The numbers that follow are not calculations or measurements: all are machine-learned estimates of what the specified method would give. Some random noise has been added.

[estimated DFT (r2SCAN)] The solute segregation energy (energy with the dopant at its preferred interface site less that with it in the semiconductor) for the selenium-on-Ge substitution at the boundary between Ge (111) and a film of Sr (fcc) (remark: an idealized interface) is -2.02 eV.
The estimated DFT (r2SCAN) data give the interfacial dopant segregation energy for an extra scandium atom between lattice sites where ScGa₂ (relaxed from COD 1523235) meets SiGe (001) (remark: an idealized interface) as -2.4 eV.
Q: What is the estimated DFT (r2SCAN) segregation energy (best interface site versus semiconductor bulk, negative values favour pile-up) for an interstitial aluminum atom at the buried interface of ZrAg-covered Si (001) (remark: an idealized interface)? A: about -2.7 eV.
Q: What is the estimated DFT (r2SCAN) segregation energy for the bismuth-on-Si substitution placed at the LaRh₂ (relaxed from COD 1539384)-on-SiGe (001) interface (remark: an idealized interface)? A: -1.5 eV.
The interface segregation energy (referenced to the dopant inside the semiconductor, negative if the best interface site attracts it) for the Pd/Si (110) interface with an interstitial chromium atom (remark: an idealized interface), according to estimated DFT (r2SCAN), is -1.56 eV.
Our estimated DFT (r2SCAN) estimate of the minimum segregation energy (interface minus semiconductor interior, at the most favourable site) for substitutional aluminum sitting between the a-Y₀.₈Ta₀.₂O₁.₇ film and the SiGe₃ (001) surface (remark: an idealized interface; a learned potential made the glass) is -0.11 eV.
System: the PtSi/Ge (111) interface with interstitial tantalum (remark: an idealized interface); functional: estimated DFT (r2SCAN); interfacial dopant segregation energy: about -2.3 eV.
Modelling gallium on a host lattice site at the boundary between Si (001) and a film of TaGe₂ (CrSi2 type) (remark: an idealized interface) with estimated DFT (r2SCAN), one finds that the dopant segregation energy (positive if the dopant prefers the semiconductor interior to every interface site) is -0.9 eV.
Note that the estimated DFT (r2SCAN) segregation energy (negative when the best interface site is more stable than a site inside the semiconductor) for a substitutional sulfur atom where PdSi meets Ge (111) (remark: an idealized interface) is -2.2 eV.
We report the estimated DFT (r2SCAN) segregation energy per dopant atom for the a-Zr₀.₆Tm₀.₄O₁.₅₄N₀.₁₇/Si (001) interface with an interstitial zinc atom (remark: an idealized interface; a learned potential made the glass) as -4.55 eV.
For reference, the estimated DFT (r2SCAN) interfacial segregation energy (energy at the preferred interface site, taking the semiconductor interior as zero) for Sc on Ge (001) with substitutional magnesium on the Ge site at the interface (remark: an idealized interface) is about -1.4 eV.
The estimated DFT (r2SCAN) value of the dopant segregation energy (positive if the dopant prefers the semiconductor interior to every interface site) for zinc substituting for Si at the a-Ta₀.₇Ga₀.₃O₂.₂/Si (001) interface (remark: an idealized interface; a learned potential made the glass) is about 0.31 eV.
